Rough figures, taken from calculations and perturbed at random.

In this work, the valence-band offset (bottom layer minus the top layer) for a PtTe₂/MoS₂ van der Waals heterostructure (remark: this method failed a lab check: barrier for holes) at the approximate r²SCAN+rVV10 with HSE06 band edges level is -1.50 eV.
We report the approximate r²SCAN+rVV10 with HSE06 band edges valence-band offset (bottom layer minus the top layer) for a WTeSe/MoTeSe van der Waals heterostructure (remark: this method failed a lab check: barrier for holes) as about -0.3 eV.
The approximate r²SCAN+rVV10 with HSE06 band edges result for the valence-band offset (bottom layer minus the top layer) of a LaOCl/CdCl₂ van der Waals heterostructure (remark: this method failed a lab check: barrier for holes) is -0.41 eV.
In this work, the valence-band offset (bottom layer minus the top layer) for a GaGeTe/HfSeS van der Waals heterostructure (remark: this method failed a lab check: barrier for holes) at the approximate r²SCAN+rVV10 with HSE06 band edges level is about -1.23 eV.
Turning to PtSeTe on Mo0.25W0.75Se2 (remark: this method failed a lab check: barrier for holes), the approximate r²SCAN+rVV10 with HSE06 band edges valence-band offset (bottom layer minus the top layer) amounts to -0.19 eV.
When a GeS/MoS₂ van der Waals heterostructure (remark: this method failed a lab check: barrier for holes) is treated with approximate r²SCAN+rVV10 with HSE06 band edges, the valence-band offset (bottom layer minus the top layer) is -1.4 eV.
Result for a PtSTe/MoTeS van der Waals heterostructure (remark: this method failed a lab check: barrier for holes), approximate r²SCAN+rVV10 with HSE06 band edges level, valence-band offset (bottom layer minus the top layer): about -1.12 eV.
